Crystal	Space group	System	Method	Remark	Result
titanium containing dissolved calcium at 800 kelvin	-	-	ML-r2SCAN	-	free energy of grain boundary segregation -0.31 eV
1L PtS₂ in contact with TiS₂	-	-	ML-r2SCAN+rVV10 with HSE06 band edges	this method failed a lab check	Schottky barrier Φn 1.56 eV
Na₂BeS₂	Ibam	beryllium vacancy (V_Be) diffusion, ion charge: 2, path: the easiest	ML-r2SCAN on a learned potential's paths	-	migration energy ΔEm 1.10 eV
amorphous PTeS (atomic ratio P:Te:S = 4:56:40)	-	-	ML-r2SCAN+rVV10	a learned potential made the glass	Young's modulus of elasticity 17.0 GPa
(101̄0) Zr₂IrZn₆ surface	P3̄m1	-	ML-RPBE	-	E_ads of OH (RPBE) -1.54 eV
Ag₂GaInSe₄	I4̄	-	ML-r2SCAN	-	estimated energy gap 0.62 eV
amorphous Si91Sr9 oxynitride with 17% N	-	-	ML-HSE06	a learned potential made the glass	estimated bandgap with tail states 4.68 eV
amorphous Hf₂₈.₂Al₂.₄La₁.₇Si₁.₇O₆₆	-	-	ML-r2SCAN	a learned potential made the glass	static dielectric constant ε0 17.9
TaCoSn	F4̄3m	-	ML-r2SCAN	-	average lattice thermal conductivity κL at 300 K without isotope scattering (Boltzmann transport equation, r2SCAN) 23.7 W m-1 K-1
Na₂Li₈In₆Ge₉O₃₂	P1̄	-	ML-r2SCANh	without LO-TO splitting	highest phonon wavenumber at q = 0 (without LO–TO splitting) 888 cm⁻¹
amorphous AsSbSe (atomic ratio As:Sb:Se = 17:44:39)	-	-	ML-r2SCAN with HSE06's shift	a learned potential made the glass; this method failed a lab check	estimated Tauc gap 0.74 eV
amorphous In39Hf36H15C10 at 2.020 g/cm³	-	-	ML-r2SCAN+rVV10	a learned potential made the glass	Young's modulus of elasticity 82 GPa
Y2Rh3Al	Cmmm	(111) surface	ML-r2SCAN	-	surface formation energy 1.60 J/m^2
GaAs(110)/Ni₂B interface	-	-	ML-r2SCAN	-	γ_int 1.30 J/m^2
YBi7Ti16O44	P1	(001) surface	ML-r2SCAN+rVV10	-	E_vac − E_VBM 6.08 eV
tribarium tungstate (Ba₃WO₆)	R3̄	-	ML-r2SCAN	without LO-TO splitting	highest phonon wavenumber at q = 0 (without LO–TO splitting) 764 cm⁻¹